Estimates, from a fitted model

# ML-estimated band gap E_g [electron volts]; ML-estimated low-frequency dielectric constant; ML-estimated thermal conductivity [W/(m K)]; ML-estimated formation enthalpy [eV/atom]
KCaPS$_{4}$ is 3.8 8.9 1.58 -1.33
K$_{2.76}$Na$_{0.24}$As is 0.9 10.7 0.85 -0.49
NaInSe$_{6}$ is 1.8 14.0 0.65 -0.44
In$_{2}$NiTe$_{4}$ is 0.61 17.2 1.45 -0.33
CsCoS$_{2}$ is 1.2 8.5 2.30 -0.88
Ba0.1Sr1.9PdO3 is 1.5 12.1 3.11 -2.35
Zr$_{0.93}$Se$_{1.3}$S$_{0.7}$ is 1.3 33.9 5.7 -1.61
Zn$_{0.77}$Cd$_{0.23}$Te is 2.0 10.1 3.44 -0.56
Na$_{2}$In$_{2}$SiSe$_{6}$ (No. 9) is 2.6 9.2 0.94 -0.87
CsYMgSe$_{3}$ is 2.9 10.6 1.10 -1.83
CsAlSe$_{2}$ is 3.7 7.3 1.04 -1.40
Mo0.98Nb0.02S2 is 1.8 12.5 72 -0.99
MgAg$_{2}$SiTe$_{4}$ is 1.8 9.4 0.59 -0.35
LaPSe$_{2}$O is 2.1 15.9 1.67 -1.84
MgTi$_{2}$P$_{2}$S$_{0.5}$O$_{9.5}$ is 2.8 9.9 2.66 -2.86
Ag4(SO4)W is 2.1 11.4 0.51 -0.96
SrCu2GeSe1.2O2.8 is 2.2 12.2 1.30 -1.55
Sr$_{3}$Bi$_{2}$Te$_{1.85}$O$_{0.15}$S$_{4}$ is 0.9 40.4 0.65 -1.38
H$_{5}$As$_{2.97}$P$_{0.03}$O$_{10}$ is 5.1 6.8 3.28 -1.26
Mg6H3BrNOF3 (P21/c) is 4.7 9.5 2.47 -1.97
La$_{0.9702}$Lu$_{0.0098}$FeO$_{3}$ is 2.1 30.6 5.7 -2.86
Na0.3Li0.7SnN is 1.5 14.2 3.86 -0.28
As$_{4}$H$_{6}$C$_{3}$Br$_{6}$ is 2.5 5.6 1.44 -0.09
Ca$_{6}$Mg$_{2}$Mo$_{7}$O$_{29}$ is 4.3 9.6 2.66 -2.63
Ag3B6I0.8Br0.2O10 is 3.7 7.1 1.99 -2.01
BaAgSI is 2.7 12.4 0.51 -1.46
K$_{2}$CsP is 1.1 15.4 0.74 -0.40
SrY$_{2}$S$_{4}$ is 3.0 13.3 2.23 -2.44
BaAl2S4 (Cccm) is 5.1 8.5 2.01 -1.79
Cu1.95BaGe0.074Sc0.296Si0.64Se4 is 2.0 11.3 0.60 -1.03
Zn0.93Hg0.07Te is 1.9 10.5 3.65 -0.56
Cs$_{3}$NdSb$_{2}$ (No. 164) is 1.1 12.3 0.59 -0.76